Machine-learning estimates, not calculations

{"formula": "Al₂O₃", "sg": "No. 167", "case": "copper–vacancy pair moving on the aluminum sublattice, corundum, q = -5", "xc": "estimated HSE06", "migration barrier [eV]": 2.21}
{"formula": "β-Si3N4", "sg": "P63/m", "case": "Nb on Si's site next to interstitial O", "xc": "ML-HSE06", "pairing energy (Fermi energy at the conduction band edge, positive = bound) [eV]": -0.1}
{"formula": "monoclinic ZrO2", "sg": "P21/c", "case": "vacancy of Zr next to interstitial Li", "xc": "ML-HSE06", "remark": "shallow levels aren't counted", "charge-state transition level (+1/−1) under the CBM [eV]": 3.65}
{"formula": "h-BN", "case": "(B_N + Mo_B) complex", "xc": "ML-estimated HSE06", "pairing energy (neutral defects, positive = bound) [eV]": 3.97}
{"formula": "2H-WSe₂", "case": "(Cu_W + Ga_W) complex", "xc": "ML-predicted HSE06", "pairing energy (Cu_W[−1] + Ga_W[−1] → (Cu_W–Ga_W)[−2], positive = bound) [eV]": 0.32}
{"formula": "La₂O₃", "sg": "No. 164", "case": "arsenic–vacancy pair moving on the oxygen sublattice, hexagonal, q = +1", "xc": "estimated HSE06", "migration barrier [eV]": 1.89}
{"formula": "wurtzite AlN", "case": "(Lu_Al + Sb_Al) complex", "xc": "ML-HSE06", "remark": "shallow levels aren't counted", "charge-state transition level (0/−1) referenced to the VBM [eV]": 5.19}
{"formula": "BAs", "sg": "No. 216", "case": "Pdᵢ migration, zinc-blende, q = +1", "xc": "ML-predicted HSE06", "migration barrier [eV]": 1.11}